Ba2Ag3Zn4As [P-4m2]; ML-r2SCAN; heat of formation -0.3 eV per atom
PSc2SnZr [P4/mmm, tetragonal]; ML-r2SCAN; heat of formation -1.0 eV per atom
Au5Ge6Hf [Immm, orthorhombic]; ML-r2SCAN; heat of formation 0.0 eV per atom
Cd2AlPN4 [I-4]; ML-HSE06; heat of formation -0.5 eV per atom
BiMo14Sb21Sn15 [P-1, triclinic]; ML-r2SCAN+rVV10; heat of formation 0.0 eV per atom
ordered KAl4.5In1.5Ga6Tl3Te20 [P-1, triclinic]; ML-r2SCAN; heat of formation -0.5 eV per atom
Au2InMg2 [P4/mbm, tetragonal]; ML-r2SCAN; heat of formation -0.5 eV per atom
Li2PTe2Y6 [P-6m2, hexagonal]; ML-r2SCAN; heat of formation -0.9 eV per atom
CuGaSb2 [I-42d, tetragonal]; ML-r2SCAN; heat of formation 0.0 eV per atom
Al3BaSc3Sn2 [P-62m, hexagonal]; ML-r2SCAN; heat of formation -0.5 eV per atom
La2Sc3 [R-3m, rhombohedral]; ML-r2SCAN; heat of formation 0.1 eV per atom
La2S10YZr4 [Cm, monoclinic]; ML-r2SCAN; heat of formation -2.1 eV per atom